Estimates, from a fitted model

For each compound: ML-estimated average atomic volume [Å³]; ML-estimated formation enthalpy [eV/atom]
NpF<sub>8</sub>C<sub>4</sub>Cl<sub>2</sub>O<sub>3</sub>, 16.16 -2.0
AmMnCl<sub>3</sub>O<sub>10</sub>, 14.75 -0.9
Er<sub>6</sub>ThNi<sub>3</sub>GeC<sub>6</sub>, 16.19 -0.63
PrUSe<sub>3</sub>, 25.7 -1.9
ThV<sub>0.16</sub>Ti<sub>1.84</sub>S<sub>6</sub>, 20.8 -1.6
Rb<sub>4</sub>ThTa<sub>12</sub>GeS<sub>13</sub>, 21.9 -1.1
U<sub>4</sub>Si<sub>5</sub>Ni<sub>7</sub>, 15.10 -0.61
UReN<sub>3</sub>, 11.69 -0.9
Eu3NpH9Br3N2, 15.64 -1.1
U<sub>3</sub>P<sub>3</sub>H<sub>9</sub>Fe<sub>3</sub>SO<sub>14</sub>, 11.83 -1.9
ThGeTi, 22.4 -0.68
ThInCu<sub>2</sub>, 19.42 -0.32
NaInU<sub>2</sub>O<sub>8</sub>, 13.67 -2.8
Cs<sub>3</sub>NpO<sub>2</sub>F<sub>5</sub>, 21.6 -3.1
TmAm<sub>2</sub>Sb<sub>6</sub>IO<sub>13</sub>, 17.29 -2.2
Ba2K2UTe4O2, 31.3 -2.0
PuAlSi, 19.88 -0.60
Sr<sub>2</sub>Th<sub>2</sub>ZnO<sub>7</sub>, 14.95 -3.4
PuNO, 13.29 -2.4
Li3ThO8, 10.58 -1.9
U<sub>2</sub>FeH<sub>3</sub>C<sub>7</sub>O<sub>10</sub>, 13.56 -1.4
Pu<sub>0.6</sub>Re<sub>0.4</sub>Cl<sub>3</sub>, 26.3 -1.7
UV2O7, 13.67 -2.8
H2O10SU2, 14.09 -2.3